Calculated results with some random noise added

According to approximate DFT-HSE06, an Al-site vacancy paired with Mg at the Al position in aluminum nitride (AlN) (remark: Mg_Al–v_Al can rearrange into a lower defect) has an ε(2−/3−) − E$_v$ of 2.63 eV.

At the approximate DFT-HSE06 level, interstitial Pt (Pt$_{\mathrm{i}}$) diffusion in zinc selenide (ZnSe) (charge state 0) shows a migration barrier in all three dimensions of 0.46 eV.

At the approximate DFT-HSE06 level, Te at the As position paired with O at the As position in gallium arsenide (GaAs) (remark: the host may rearrange around O_As–Te_As(0)) shows an ε(2+/0) − E$_v$ of 0.32 eV.

According to approximate DFT-HSE06, Y at the Al position paired with Ti at the Al position in alpha-alumina (R$\bar{3}$c) has an ε(−/2−) − E$_v$ of 7.68 eV.

At the approximate DFT-HSE06 level, O on S's site next to a vacancy of Mo in 2H-MoS2 (P63/mmc) shows a binding energy for O$_{\mathrm{S}}$ (q = 0) + V$_{\mathrm{Mo}}$ (q = -1) ⇌ (O$_{\mathrm{S}}$-V$_{\mathrm{Mo}}$) (q = -1) (> 0 is attractive) of 0.04 eV.

At the approximate DFT-HSE06 level, Sn on In's site next to Sn on In's site in zinc-blende InP (F-43m) shows a binding energy for Fermi energy at the valence band edge (> 0 is attractive) of -0.24 eV.

According to approximate DFT-HSE06, vanadium at the Si position paired with Be at the Si position in 4H-silicon carbide (P6$_3$mc) has a binding energy for Fermi energy at the conduction band edge (> 0 is attractive) of -0.69 eV.

At the approximate DFT-r2SCAN level, Si migration by the vacancy mechanism in ZnTe (F-43m) (zinc-blende, on Zn's site, paired with a vacancy of Zn, charge 0) shows a migration barrier in all three dimensions of 2.14 eV.

According to approximate DFT-HSE06, a Cu interstitial paired with a substitutional Ge dopant in silicon (Si) has a binding energy for Ge$_{\mathrm{Si}}$ (q = 0) + Cu$_{\mathrm{i}}$ (q = +1) ⇌ (Ge$_{\mathrm{Si}}$-Cu$_{\mathrm{i}}$) (q = +1) (> 0 is attractive) of 0.11 eV.

According to approximate DFT-r2SCAN, Mn migration by the interstitial mechanism in InGaAs2 (P-4m2) (ordered zinc-blende, charge +2, unpaired electrons: 5) has a migration energy for two-dimensional diffusion in the (0 0 1) plane of 1.03 eV.

According to approximate DFT-HSE06, a native O interstitial paired with Hf at the La position in A-type lanthanum oxide (remark: the host may rearrange around Hf_La–O_i(-3)) has a binding energy for Hf$_{\mathrm{La}}$ (q = -1) + O$_{\mathrm{i}}$ (q = -2) ⇌ (Hf$_{\mathrm{La}}$-O$_{\mathrm{i}}$) (q = -3) (> 0 is attractive) of 0.42 eV.

At the approximate DFT-HSE06 level, Nb at the Zr position paired with Ge at the Zr position in monoclinic zirconia shows an ε(2+/+) − E$_v$ of -0.28 eV.